VTaCo6 [P-6m2]
functional: ML-DFT (r2SCAN)
unscreened plasma frequency: 2.90 eV

PuSb3 [C222]
functional: ML-DFT (r2SCAN)
unscreened plasma frequency: 2.71 eV

Y2Pt3CuSn4 [P-4m2]
functional: ML-DFT (r2SCAN)
unscreened plasma frequency: 4.98 eV

ScFe4Ga8 [I4/mmm]
functional: ML-DFT (r2SCAN)
unscreened plasma frequency: 3.78 eV

Zn2Ge3TeAs3 [Cmmm]
functional: ML-DFT (r2SCAN)
unscreened plasma frequency ωp from the r²SCAN functional: 3.60 eV

Ba7Ga4As9 [Pmmn]
functional: ML-r²SCAN+rVV10
unscreened plasma frequency: 1.35 eV

ScRhSn [P63/mmc]
functional: ML-DFT (r2SCAN)
unscreened plasma frequency: 4.85 eV

VSe4Pd7 [P-1]
functional: ML-DFT (r2SCAN)
unscreened plasma frequency: 2.09 eV

BaZrVPd5Au9 [P4/mmm]
functional: ML-DFT (r2SCAN)
unscreened plasma frequency: 3.11 eV

HfZr2Sb [I-4]
functional: ML-DFT (r2SCAN)
unscreened plasma frequency: 1.57 eV

MgGa6Al3 [P21/m]
functional: ML-DFT (r2SCAN)
unscreened plasma frequency: 7.60 eV

Hf4Zr2Mn2C6N3 [P-3m1]
functional: ML-DFT (r2SCAN)
unscreened plasma frequency ωp from the r²SCAN functional: 2.72 eV

Yb5LuGa14Co4Si2 [F-43m]
functional: ML-DFT (r2SCAN)
unscreened plasma frequency: 1.59 eV

Li3Rh3Pd2In2 [R-3m]
functional: ML-DFT (r2SCAN)
unscreened plasma frequency: 5.03 eV

BaRhIrSb2 [I-4m2]
functional: ML-r²SCAN+rVV10
unscreened plasma frequency: 3.76 eV

Al6Tl2As [I4mm]
functional: ML-DFT (r2SCAN)
unscreened plasma frequency: 5.93 eV

SrPd [Pnma]
functional: ML-DFT (r2SCAN)
unscreened plasma frequency: 1.47 eV

VPd12Au3 [P4/mmm]
functional: ML-DFT (r2SCAN)
unscreened plasma frequency: 3.90 eV

Y5Fe18Si20Ru12 [P-1]
functional: ML-DFT (r2SCAN)
unscreened plasma frequency: 1.46 eV

MnPt3 [C2/m]
functional: ML-DFT (r2SCAN)
unscreened plasma frequency: 3.85 eV

Pt3InMn2 [P4/mmm]
functional: ML-DFT (r2SCAN)
unscreened plasma frequency: 4.10 eV

YPd3Ag2Hg [Cmmm]
functional: ML-DFT (r2SCAN)
unscreened plasma frequency: 4.64 eV

SrBa3Au4 [P4/m]
functional: ML-DFT (r2SCAN)
unscreened plasma frequency: 3.66 eV

Ni3Sn6PtPb2 [Pmc21]
functional: ML-DFT (r2SCAN)
unscreened plasma frequency: 4.36 eV